Surrogate-model predictions

Formula; Functional; Remark; Work of separation [J/m²]
cubic LaPd3(100) on tetragonal TlInSe2(211); ML-r²SCAN+rVV10; this method failed a lab check: work of separation; 1.59
cubic CuI(110) on cubic Ca3BiN(110); ML-r²SCAN+rVV10; -; 0.59
cubic V3Si(100) on zinc-blende BeTe(110); ML-r²SCAN+rVV10; this method failed a lab check: work of separation; 1.58
tetragonal Zr2Ni(110) on trigonal Sc2C(10-10); ML-r²SCAN+rVV10; -; 2.67
bcc Cr(110) on cubic BaF2(111); ML-r²SCAN+rVV10; this method failed a lab check: work of separation; 0.66
tetragonal Rb2HgO2(001) on tetragonal GeO2(100); ML-r²SCAN+rVV10; -; 0.31
orthorhombic Ir3Si4(100) on tetragonal TmOI(001); ML-r²SCAN+rVV10; this method failed a lab check: work of separation; 0.55
orthorhombic ScGe2(021) on tetragonal Mn2Au(110); ML-r²SCAN+rVV10; -; 2.28
Fm-3m ZrB12(111) on I41/amd TiO2(101); ML-r²SCAN+rVV10; this method failed a lab check: work of separation; 1.64
hexagonal TaB2(10-12) on hexagonal WC(10-10); ML-r²SCAN+rVV10; -; 3.91
α-CdP2(010) on orthorhombic SrCaSn(100); ML-r²SCAN+rVV10; -; 1.66
tetragonal Nb5Si3(101) on hexagonal WC(11-20); ML-r²SCAN+rVV10; -; 5.13